# Properties predicted by machine learning for real and hypothetical materials

MoSi2 on β-Ga2O3(010) | ML-r²SCAN | interfacial energy σ: 1.85 J m-2
TiH2 on ZnS(110) | ML-r²SCAN | interfacial energy σ: 0.55 J m-2
HfAl3 on GaAs(110) | ML-r²SCAN | interfacial energy σ: 1.01 J m-2
Pt2Sn3 on AlGaN2(0001) | ML-r²SCAN | interfacial energy σ: 1.54 J m-2
V2C on InP(110) | ML-r²SCAN | interfacial energy σ: 1.20 J m-2
NiSb on CdZnTe2(110) | ML-r²SCAN | interfacial energy σ: 0.80 J m-2
FeZn13 on GaN(10-10) | ML-r²SCAN | interfacial energy σ: 1.36 J m-2
PtPb4 on AlGaSb2(110) | ML-r²SCAN | interfacial energy σ: 0.47 J m-2
Ni2In on ZnO(000-1) | ML-r²SCAN | interfacial energy σ: 0.69 J m-2
TaCr2 on InP(001) | ML-r²SCAN | interfacial energy σ: 0.49 J m-2
Zr3Au on Si(001), with segregated Sn | ML-r²SCAN | interfacial energy σ: -0.23 J m-2
Pd3Pb on AlAs(110) | ML-r²SCAN | interfacial energy σ: 0.31 J m-2
HfGe2 on ZnTe(110) | ML-r²SCAN | interfacial energy σ: 0.69 J m-2
Ta2B on ZnO(0001) | ML-r²SCAN | interfacial energy σ: -1.26 J m-2
Hf5Si3 on β-Ga2O3(001) | ML-r²SCAN | interfacial energy σ: -2.03 J m-2
LaZn5 on Si(111), with segregated Pt | ML-r²SCAN | interfacial energy σ: -0.05 J m-2